Surrogate-model predictions for known or invented materials (not first-principles results).

Crystal & Theory & Remark & Static dielectric constant ε_0 \\
\hline
amorphous Ta74Bi14Zr12 oxide & ML-r2SCAN meta-GGA & a learned potential made the glass & 21.0 \\
amorphous Ge4Se96 & ML-r2SCAN meta-GGA & a learned potential made the glass & 8.0 \\
Hf0.81Pb0.19O1.81 glass & ML-r2SCAN meta-GGA & a learned potential made the glass & 20.3 \\
silicon lanthanum boron oxynitride glass (La/(Si+La+B) = 0.35, B/(Si+La+B) = 0.17, N/(N+O) = 0.17) & ML-r2SCAN meta-GGA & a learned potential made the glass & 12.1 \\
Mo0.06P0.06N0.21Te0.67 glass (density 2.865 g/cm³) & ML-r2SCAN meta-GGA & a learned potential made the glass & 27.3 \\
hafnium silicon magnesium zirconium oxynitride glass (Si/(Hf+Si+Mg+Zr) = 0.14, Mg/(Hf+Si+Mg+Zr) = 0.13, Zr/(Hf+Si+Mg+Zr) = 0.07, N/(N+O) = 0.25) & ML-r2SCAN meta-GGA & a learned potential made the glass & 18.7 \\
Ge0.2Sb0.06Se0.74 glass & ML-r2SCAN meta-GGA & a learned potential made the glass & 9.4 \\
As0.3Se0.59S0.11 glass & ML-r2SCAN meta-GGA & a learned potential made the glass & 10.0 \\
amorphous In42C30Sn22Zn6 oxide & ML-r2SCAN meta-GGA & a learned potential made the glass & 12.8 \\
amorphous Ti30Ta29La29Ge12 oxide & ML-r2SCAN meta-GGA & a learned potential made the glass & 20.9 \\
amorphous Sn64Si22Ga14 oxide & ML-r2SCAN meta-GGA & a learned potential made the glass & 11.6 \\
amorphous Ga62Sn38 oxide & ML-r2SCAN meta-GGA & a learned potential made the glass & 13.0 \\
amorphous Si42N28Pt20Al10 oxide & ML-r2SCAN meta-GGA & a learned potential made the glass & 6.11 \\
amorphous Si85Ge9Ca6 oxide & ML-r2SCAN meta-GGA & a learned potential made the glass & 4.49 \\
amorphous Ti58Al27Mg15 oxide & ML-r2SCAN meta-GGA & a learned potential made the glass & 19.8 \\
Nb0.46Ta0.26Hf0.24Y0.04O2.34 glass & ML-r2SCAN meta-GGA & a learned potential made the glass & 19.6 \\